Surrogate-model predictions

Within estimated HSE06, calcium replacing a silicon atom paired with a hydrogen atom at an interstitial site in α-quartz SiO2 [P3221] is found to have a binding energy (attraction positive) for Ca_Si(-2) + H_i(+1) → Ca_Si–H_i(-1) of 3.71 eV.
The F_O-V_O pair carrying total charge +3 in Sc2O3 [Ia-3] (bixbyite) was studied in ML-predicted r2SCAN, where its energy barrier for diffusion (excluding formation) equals 1.05 eV.
Yttrium migration by the interstitial mechanism in MgO [Fm-3m] (rock-salt, charge +3) was studied in ML-HSE06, where its migration enthalpy equals 3.05 eV.
Within ML-estimated HSE06, an Ag_La substitution paired with molybdenum in place of one aluminum atom in rhombohedral LaAlO3 is found to have a neutral complex dissociation energy of 6.11 eV.
Within estimated HSE06, P on O's site next to Ti on Ga's site in monoclinic Ga2O3 is found to have a fixed-charge binding energy for P_O(+5) + Ti_Ga(+1) → P_O–Ti_Ga(+6) of -1.42 eV.
Within estimated HSE06, a complex of interstitial Ni and F at a site normally held by Si at nearest-neighbour separation in silicon (remark: shallow levels aren't counted) is found to have a ε(+1/0) referenced to the valence band edge of 0.59 eV.
Within ML-HSE06, the complex formed by interstitial vanadium and an Au substitutional on Si in 4H-SiC is found to have a binding energy (positive if they attract) (between neutral defects) of 4.5 eV.
Fe atom at an interstitial site in charge state +1 in ZrO2 [P42/nmc] (tetragonal) was studied in ML-predicted r2SCAN, where its migration energy equals 2 eV.
Sb at a substitutional site neighboring interstitial vanadium in alpha-germanium was studied in ML-estimated hybrid DFT (HSE06) (remark: shallow levels aren't counted), where its transition level above valence band (+1/0) equals 0.63 eV.
Within ML-predicted r2SCAN, diffusing Pd interstitials, q = 0 in BeO (wurtzite) is found to have an energy barrier for diffusion (excluding formation) of 0.66 eV.
Within surrogate HSE06, the Be_In-Ga_P complex in zinc-blende InP (remark: shallow levels aren't counted) is found to have a ε(+3/+1) above the valence band maximum of 0.41 eV.
The As_C-Ga_C complex in diamond was studied in ML-HSE06 (remark: shallow levels aren't counted), where its +1/0 level relative to the VBM equals 0.93 eV.
Ar migration by the interstitial mechanism in Si2N2O [Cmc21] (orthorhombic, charge -2) was studied in ML-estimated r2SCAN, where its hopping barrier for long-range diffusion equals 1.17 eV.
Within ML-predicted HSE06, Li on the In sublattice next to Si on the Zn sublattice in InGaZnO4 [P2/m] (an ordered alloy) (remark: shallow levels aren't counted) is found to have a ε(+2/+1) above the valence band maximum of 0.17 eV.
Interstitial N atoms, q = +3 in CaF2 [Fm-3m] (fluorite-type) was studied in ML-estimated r2SCAN, where its migration barrier equals 0.94 eV.
Within ML-predicted HSE06, interstitial H and substitutional Lu on the Si site side by side in ZrSiO4 [I41/amd] is found to have a binding energy (positive if they attract) (Lu_Si(+1) + H_i(+1) → Lu_Si–H_i(+2)) of 0.41 eV.
Within ML-predicted HSE06, an interstitial vanadium atom paired with a B-for-La substitution in hexagonal La₂O₃ is found to have a pairing energy for (B_La–vanadiumᵢ)′′′ formed from B_La′′ + vanadiumᵢ′ (> 0 is attractive) of 2.08 eV.
Zn hopping via vacancies in NiSi [Pnma] (orthorhombic, on Si's site, paired with a vacancy of Si) was studied in surrogate r2SCAN, where its rate-limiting migration barrier equals 1.78 eV.
Within surrogate HSE06, Si on Mo's site next to interstitial F in molybdenite (MoS2) [P63/mmc] (remark: shallow levels aren't counted) is found to have a -2/-3 level, VBM-referenced of 1.24 eV.
Within estimated HSE06, the Hf_Sr-W_Ti pair in tetragonal SrTiO3 [I4/mcm] is found to have a binding energy (positive if they attract) (Hf_Sr(+2) + W_Ti(+1) → Hf_Sr–W_Ti(+3)) of -0.05 eV.
Within ML-estimated HSE06, a nearest-neighbor pair of an extra, interstitial N atom and substitutional F on the O sublattice in alpha-Al2O3 [R-3c] is found to have a complex binding energy, F_O(-1) + N_i(-1) → F_O–N_i(-2) of 1.32 eV.
Within estimated HSE06, a complex of substitutional Y on the Ga site and substitutional Fe on the Ga site at nearest-neighbour separation in wurtzite GaN is found to have a binding energy (Fermi level at mid-gap) of 0.07 eV.
A phosphorus atom occupying a nitrogen site next to a nitrogen interstitial in wurtzite AlN was studied in ML-HSE06, where its complex binding energy, P_N(0) + N_i(+1) → P_N–N_i(+1) equals 0.91 eV.
A complex of Lu substituting for W and a single P atom replacing W at nearest-neighbour separation in 2H-WSe2 [P63/mmc] was studied in surrogate HSE06, where its charge-neutral pair binding energy equals 1.01 eV.
Hf on Si's site next to Re on Si's site in beta-Si3N4 was studied in surrogate HSE06 (remark: shallow levels aren't counted), where its transition level above valence band (+2/+1) equals 0.91 eV.
A nearest-neighbor pair of a Li atom at an interstitial site and interstitial C in zinc-blende SiGe (an ordered alloy) was studied in ML-predicted HSE06, where its binding energy of the pair in charge state 0 equals 0.97 eV.
Ti on Ga's site next to interstitial N in In0.5Ga0.5As, with In and Ga in alternate (001) planes (the real alloy is mostly random) was studied in ML-predicted HSE06, where its binding energy (attraction positive) for Ti_Ga(+1) + N_i(-1) → Ti_Ga–N_i(0) equals 0.91 eV.
Within ML-predicted HSE06, Ni(i) in charge state +1 in orthorhombic YF3 is found to have a rate-limiting migration barrier of 1.24 eV.
The nearest-neighbour configuration of Ga substituting for Zr and a single Lu atom replacing Zr in HfZrO4 [Pc] (an ordered alloy) was studied in ML-predicted HSE06, where its pair binding energy (Ga_Zr(-3) + Lu_Zr(-1) → Ga_Zr–Lu_Zr(-4)) equals -0.31 eV.
Within ML-r2SCAN, Mo atom at an interstitial site in charge state +2 in BAs (zinc-blende) is found to have an activation energy for migration of 2.02 eV.
The nearest-neighbour pair of one Te atom in place of a host O atom and La on the Hf sublattice in monoclinic HfO2 was studied in ML-estimated HSE06, where its binding energy of the -1 complex equals 0.58 eV.
Within surrogate HSE06, the Ga_As-Ge_Ga pair in zinc-blende GaAs is found to have a complex binding energy with E_F at mid-gap of 1.12 eV.